ML-r2SCAN with HSE06 band edges predicts that IrO2 on ZnS(110) (remark: this method failed a lab check) has a Schottky barrier height for electrons of 2.19 eV.

ML-r2SCAN with HSE06 band edges predicts that MgAu on AlGaAs2(001) (remark: this method failed a lab check) has a Schottky barrier height for electrons of 0.95 eV.

ML-r2SCAN with HSE06 band edges gives HfCo2 on SiGe(110) (remark: this method failed a lab check) a Schottky barrier height for electrons of 0.58 eV.

ML-r2SCAN with HSE06 band edges predicts that ScRh on CdTe(001) (remark: this method failed a lab check) has a Schottky barrier height for electrons of 0.31 eV.

ML-r2SCAN with HSE06 band edges predicts that ZrMo2 on InGaP2(001) (remark: this method failed a lab check) has a Schottky barrier height for electrons of 0.69 eV.

ML-r2SCAN with HSE06 band edges gives PdCoO2 on AlGaN2(0001) (remark: this method failed a lab check) a Schottky barrier height for electrons of 1.45 eV.

ML-r2SCAN with HSE06 band edges predicts that Y2Au on ZnO(000-1) (remark: this method failed a lab check) has a Schottky barrier height for electrons of -0.08 eV.

ML-r2SCAN with HSE06 band edges gives MgEr on diamond(111) (remark: this method failed a lab check; 4f levels left out) a Schottky barrier height for electrons of 4.24 eV.

ML-r2SCAN with HSE06 band edges gives CrB on InAlP2(001) (remark: this method failed a lab check) a Schottky barrier height for electrons of 1.08 eV.

ML-r2SCAN with HSE06 band edges gives CuAl on InAlAs2(110) (remark: this method failed a lab check) a Schottky barrier height for electrons of 0.48 eV.

ML-r2SCAN with HSE06 band edges gives VNi3 on Si(100), with Sb segregated at the interface (remark: this method failed a lab check) a Schottky barrier height for electrons of 0.44 eV.

ML-r2SCAN with HSE06 band edges predicts that Y5Sn3 on BAs(001) (remark: this method failed a lab check) has a Schottky barrier height for electrons of 1.06 eV.

ML-r2SCAN with HSE06 band edges predicts that AuIn2 on AlGaN2(10-10) (remark: this method failed a lab check) has a Schottky barrier height for electrons of 2.00 eV.

ML-r2SCAN with HSE06 band edges gives HfZn2 on c-BN(001) (remark: this method failed a lab check) a Schottky barrier height for electrons of 3.10 eV.

ML-r2SCAN with HSE06 band edges predicts that Nb3In on O-terminated diamond(100) (remark: this method failed a lab check) has a Schottky barrier height for electrons of 3.42 eV.

ML-r2SCAN with HSE06 band edges predicts that ZrAl3 on CdTe(110) (remark: this method failed a lab check) has a Schottky barrier height for electrons of 0.10 eV.

ML-r2SCAN with HSE06 band edges gives PdSn3 on c-BN(001) (remark: this method failed a lab check) a Schottky barrier height for electrons of 3.29 eV.

ML-r2SCAN with HSE06 band edges gives Ti4P3 on InGaP2(110) (remark: this method failed a lab check) a Schottky barrier height for electrons of 0.78 eV.

ML-r2SCAN with HSE06 band edges gives AuZn on ZnO(0001) (remark: this method failed a lab check) a Schottky barrier height for electrons of -0.06 eV.

ML-r2SCAN with HSE06 band edges predicts that Mg2Cu on GaN(000-1) (remark: this method failed a lab check) has a Schottky barrier height for electrons of 0.65 eV.

ML-r2SCAN with HSE06 band edges predicts that ZrAs on GaN(000-1) (remark: this method failed a lab check) has a Schottky barrier height for electrons of 0.16 eV.

ML-r2SCAN with HSE06 band edges predicts that Sc5Sn3 on N-terminated diamond(111) (remark: this method failed a lab check) has a Schottky barrier height for electrons of 1.14 eV.

ML-r2SCAN with HSE06 band edges gives RhO2 on AlGaN2(0001) (remark: this method failed a lab check) a Schottky barrier height for electrons of 1.84 eV.

ML-r2SCAN with HSE06 band edges predicts that ScZn on AlGaAs2(001) (remark: this method failed a lab check) has a Schottky barrier height for electrons of 0.60 eV.